Properties predicted by machine learning for possibly hypothetical materials (not first-principles results)

* PtTe (P6_3/mmc): ML-r2SCAN, quasi-harmonic to first order r2SCAN-calculated average linear thermal expansivity at T = 300 K 13 ppm/°C
* PbTiO3/PbTiO3 interface, pseudomorphic on Ba0.5Pb0.5TiO3(001): an ML model of a dielectric-dependent hybrid with spin–orbit coupling (remark: this method failed a lab check) ΔEv (first layer relative to the second layer) 0.0 eV
* melt-quenched amorphous H39C28B15N18 (1.889 g/cm3): ML-DFT (r2SCAN) (remark: a learned potential made the glass) ε(0) 5.4
* Ca2ZrSiAu2 (R3m): ML-DFT (r2SCAN) predicted electronic band gap 0.0 eV
* InAlP (12.5% In)/InGaP (25% In) interface, pseudomorphic on InP(001): ML-HSE06 with spin–orbit coupling (remark: this method failed a lab check) ΔEv (In0.125Al0.875P relative to In0.25Ga0.75P) -0.4 eV
* Ti2GaC (R-3m): ML-DFT (r2SCAN) predicted electronic band gap 0.0 eV
* NiAsS (nickel arsenic sulfide) (Pbcn): ML-HSE06+D3 predicted electronic band gap 0.4 eV
* Li4Hf3Th6Mg2PbO24 (P2_1/c): ML-DFT (r2SCAN) total (electronic + ionic) dielectric constant 24
* CdF2(110) covered by Cu(110): ML-r2SCAN+rVV10 with HSE06 band edges (remark: this method failed a lab check) n-SBH 0.5 eV
* melt-quenched amorphous La15Sb9Te76: ML-r2SCAN with HSE06's shift (remark: a learned potential made the glass; this method failed a lab check) predicted Tauc gap 0.9 eV
* YMgGa4 (Immm): ML-DFT (r2SCAN) bulk modulus B0 71 GPa
* face-centered tetragonal indium, dilute Hf impurity: ML-DFT (r2SCAN) solution energy relative to the elemental solute 0.1 eV
* Pt3Sn on amorphous Al2O3: ML-DFT (r2SCAN) (remark: a learned potential made the glass) W_sep (unrelaxed) 0.9 J/m²
* Rh(001) on C(111) (diamond structure): ML-r2SCAN+rVV10 with HSE06 band edges n-SBH 4.0 eV
* FeW(110) (Fd-3m): ML-DFT (r2SCAN) surface energy 3.0 J/m²
* Ca3Gd3Lu4BiO16 (P4/nmm): ML-DFT (r2SCAN) total (electronic + ionic) dielectric constant 22
* CuGa3P2S2 (Pm), Ga vacancy, in the growth that favours it most: ML-r2SCAN with HSE06 band edges (remark: further charges may be stable) defect formation enthalpy with the Fermi energy at midgap 1.8 eV
* Sc8Pd2Pt (C2/m): ML-DFT (r2SCAN) bare plasma frequency ωpl 1.7 eV
* TmCuSn (Pnma): ML-DFT (r2SCAN) bare plasma frequency ωpl 2.6 eV
* Sr2SnSb2TeO4 (P-1): ML-DFT (r2SCAN) hole effective mass 0.4 mₑ
* F impurity in Al at T = 500 K: ML-DFT (r2SCAN) Gibbs energy of GB segregation -0.8 eV
* LiCl(100)/Bi2GeO5(100): ML-r2SCAN+rVV10 (remark: this method failed a lab check) work of interfacial separation 0.7 J/m²
* Cu3TaTe4(100)/Ba2ZrO4(001), lattice match 2: ML-r2SCAN+rVV10 (remark: this method failed a lab check) work of interfacial separation 0.8 J/m²
* La0.5Y0.5LuO3/Sr0.5Pb0.5ZrO3 interface, pseudomorphic on SrTiO3(001): an ML model of a dielectric-dependent hybrid with spin–orbit coupling (remark: this method failed a lab check) ΔEc (Sr0.5Pb0.5ZrO3 relative to La0.5Y0.5LuO3) -2.1 eV
* NiPtAs (F-43m): ML-DFT (r2SCAN) heat of formation -0.2 eV per atom
* Y2CoGe2(010) (C2/m): ML-DFT (r2SCAN) surface energy 1.5 J/m²
* TlReAsAuF12 (R-3): ML-r2SCAN and HSE06 ion-clamped dielectric constant 2.5
* Ru3ScZn4 (Pmmm): ML-DFT (r2SCAN) intrinsic resistivity at 300 K 25 micro-ohm cm
* CsLi2Sb (P-3m1), (10-11) surface, from the bulk band edges: ML-hybrid DFT (HSE06) ionization potential 2.8 eV
* Zn2Ta2O7 (Fd-3m): ML-hybrid DFT (HSE06) ion-clamped dielectric constant 4.7
* Hf2GeN4 (Fddd), native Hf interstitial: ML-r2SCAN with HSE06 band edges (remark: further charges may be stable) trap level Et − Ev (1+/0) 2.2 eV
* VRh2 (Immm), Rh and V on each other's sites, charge: 0: ML-DFT (r2SCAN) formation energy of a close antisite pair 0.9 eV